Values estimated by a neural network for known or invented materials (not first-principles results)

Crystal & Method & Remark & Electron barrier [eV] \\
\hline
Rh (111)–1L-α-In₂Se₃ (tetrahedral In down) interface & ML-r2SCAN+rVV10 with HSE06 band edges & this method failed a lab check & 0.47 \\
monolayer PtTe2 on Cd(0001) & ML-r2SCAN+rVV10 with HSE06 band edges & this method failed a lab check & 0.54 \\
Ag (111)–1L-GaTe interface & ML-r2SCAN+rVV10 with HSE06 band edges & this method failed a lab check & 0.42 \\
NiAl (110)–1L-WSe₂ interface & ML-r2SCAN+rVV10 with HSE06 band edges & this method failed a lab check & 0.75 \\
Ni (100)–1L-SnS₂ interface & ML-r2SCAN+rVV10 with HSE06 band edges & this method failed a lab check & 0.65 \\
PtTe–1L-arsenene interface & ML-r2SCAN+rVV10 with HSE06 band edges & this method failed a lab check & 1.10 \\
In (001)–1L-MoTe₂ interface & ML-r2SCAN+rVV10 with HSE06 band edges & this method failed a lab check & 0.46 \\
monolayer GeS on 1T-TaS2 & ML-r2SCAN+rVV10 with HSE06 band edges & this method failed a lab check & 1.94 \\
Ru (0001)–1L-MoSi₂N₄ interface & ML-r2SCAN+rVV10 with HSE06 band edges & this method failed a lab check & 0.35 \\
ZrC (100)–1L-GaS interface & ML-r2SCAN+rVV10 with HSE06 band edges & this method failed a lab check & 0.35 \\
monolayer PtS2 on AuAl2(111) & ML-r2SCAN+rVV10 with HSE06 band edges & this method failed a lab check & 1.02 \\
1T-TaS₂–1L-h-BN interface & ML-r2SCAN+rVV10 with HSE06 band edges & this method failed a lab check & 3.93 \\
Pt₃Sn (111)–1L-GaSe interface & ML-r2SCAN+rVV10 with HSE06 band edges & this method failed a lab check & 1.11 \\
Sn (100)–1L-SnSe₂ interface & ML-r2SCAN+rVV10 with HSE06 band edges & this method failed a lab check & 0.06 \\
monolayer phosphorene on VN(100) & ML-r2SCAN+rVV10 with HSE06 band edges & this method failed a lab check & 0.21 \\
HfSiS–1L-MoSSe (Se side down) interface & ML-r2SCAN+rVV10 with HSE06 band edges & this method failed a lab check & 1.17 \\